Calculated results with some random noise added

formula	space group	system	method	remark	result
HfO2	Pca21	Mg on Hf's site next to Si on Hf's site	approximate DFT-HSE06	the host may rearrange around Mg_Hf–Si_Hf(0); the host may rearrange around Mg_Hf(0)	binding energy ((Mg_Hf-Si_Hf)^× from Mg_Hf^× + Si_Hf^×, isolated defects minus complex) 1.62 eV
Si	-	(C_i + N_i) complex	approximate DFT-HSE06	-	binding energy ((C_i-N_i)′ from C_i^× + N_i′, isolated defects minus complex) 3.35 eV
HfZrO4	Pc, #7	(W_Hf + Y_Hf) complex, ordered arrangement of the alloy atoms	approximate DFT-HSE06	-	binding energy (neutral pair from neutral constituents, isolated defects minus complex) 3.22 eV
Ga2O3	C2/m	S migration by the interstitial mechanism, β-phase, charge +2	approximate DFT-r2SCAN	-	E_mig along [0 1 0] 1.17 eV
HfSiO4	I4_1/amd, #141	(Al_Si + F_O) complex	approximate DFT-HSE06	-	binding energy (E_F at midgap, isolated defects minus complex) 1.11 eV
4H-SiC	P6_3mc, #186	(Be_Si + P_Si) complex	approximate DFT-HSE06	-	binding energy (E_F at the CBM, isolated defects minus complex) 0.81 eV
GaN	-	(O_N + O_N) complex	approximate DFT-HSE06	-	binding energy ((O_N-O_N)^× from O_N^• + O_N^• + 2 e⁻, isolated defects minus complex) -0.27 eV
α-Al2O3	R-3c, #167	(C_O + Hf_Al) complex	approximate DFT-HSE06	C_O–Hf_Al(+7) may not be converged; the host may rearrange around C_O–Hf_Al(+7); C_O(+6) may not be converged	binding energy ((C_O-Hf_Al)^••••••• from C_O^•••••• + Hf_Al^•, isolated defects minus complex) -1.32 eV